Surrogate-model predictions

Calculations on Ni2Si(001) (Pnma) on top of TiSe2(0001) (P-3m1) with estimated r²SCAN+rVV10 yield an interface separation energy of 1.1 J m-2.
With estimated r²SCAN+rVV10, we obtain for Fm-3m SrTe(100) on P42/nmc HfO2(100) an interface separation energy of 0.7 J m-2.
Calculations on TiAl(001) (P4/mmm) on top of Pt(111) (Fm-3m) with estimated r²SCAN+rVV10 yield an interface separation energy of 6.3 J m-2.
Calculations on HgCdTe2(112) (P-4m2) [zincblende (110)] on top of OsAs2(101) (Pnnm) with estimated r²SCAN+rVV10 yield an interface separation energy of 1.1 J m-2.
Calculations on P63/mmc WB2(10-12) on Cmmm BiTi8O7(010) with estimated r²SCAN+rVV10 yield an interface separation energy of 2.5 J m-2.
With estimated r²SCAN+rVV10, we obtain for Pm-3m LiTl(110) on Pm-3m ScF3(110) (remark: this method failed a lab check: work of separation) an interface separation energy of 0.8 J m-2.
Calculations on P6/mmm BaAg5(0001) on Pmn21 Cu2ZnSiS4(110) with estimated r²SCAN+rVV10 (remark: this method failed a lab check: work of separation) yield an interface separation energy of 0.9 J m-2.
With estimated r²SCAN+rVV10, we obtain for Pnnm Pd2B(110) on R-3m TlBiS2(0001) (remark: this method failed a lab check: work of separation) an interface separation energy of 1 J m-2.
With estimated r²SCAN+rVV10, we obtain for TaSb2(10-1) (C2/m) on top of SiS2(100) (Ibam) (remark: this method failed a lab check: work of separation) an interface separation energy of 0.2 J m-2.
Calculations on Pd3S(001) (Cmcm) on top of CoGa(110) (Pm-3m) with estimated r²SCAN+rVV10 yield an interface separation energy of 2.4 J m-2.
Calculations on I4/mcm CoSn2(100) on Pbcn W2C(010) with estimated r²SCAN+rVV10 yield an interface separation energy of 2.8 J m-2.
With estimated r²SCAN+rVV10, we obtain for Ta2C(0001) (P-3m1) on top of CaSnO3(01-12) (R-3) (remark: this method failed a lab check: work of separation) an interface separation energy of 2.8 J m-2.
With estimated r²SCAN+rVV10, we obtain for Fm-3m TiC(100) on I4/mmm NbGa3(001) an interface separation energy of 2.2 J m-2.
With estimated r²SCAN+rVV10, we obtain for Ru(0001) (P63/mmc) on top of CuInO2(11-20) (R-3m) (remark: this method failed a lab check: work of separation) an interface separation energy of 1.9 J m-2.
Calculations on P63/mmc AlTi4N3(0001) on Fm-3m Pd(111) with estimated r²SCAN+rVV10 yield an interface separation energy of 5.7 J m-2.
Calculations on the Ti-terminated TiB2(0001) (aluminium diboride structure)/Ag(001) interface with estimated r²SCAN+rVV10 (remark: this method has passed no lab check, and failed one on pairs that react) yield a work of interfacial separation per unit area of 3.3 J m-2.
Calculations on Co2FeAl(110) (Fm-3m) on top of PbTe(110) (Fm-3m) with estimated r²SCAN+rVV10 (remark: this method failed a lab check: work of separation) yield an interface separation energy of 1.4 J m-2.
With estimated r²SCAN+rVV10, we obtain for PtGe(011) (Pnma) on top of PtCoO2(0001) (R-3m) an interface separation energy of 4 J m-2.
With estimated r²SCAN+rVV10, we obtain for ZrPtGe(001) (Pnma) on top of Pd3Te2(110) (Cmcm) an interface separation energy of 3.2 J m-2.
With estimated r²SCAN+rVV10, we obtain for Cr3C2(001) (Pnma) on top of TlErS2(0001) (R-3m) (remark: this method failed a lab check: work of separation) an interface separation energy of 0.9 J m-2.
With estimated r²SCAN+rVV10, we obtain for Imm2 Cu2GeTe3(010) on R-3m Ba3Nb2O8(0001) (remark: this method failed a lab check: work of separation) an interface separation energy of 0.3 J m-2.
Calculations on CaNb2O4(011) (Pbcm) on top of ScAlN2(010) (Pmc21) [wurtzite (10-10)] with estimated r²SCAN+rVV10 yield an interface separation energy of 2.5 J m-2.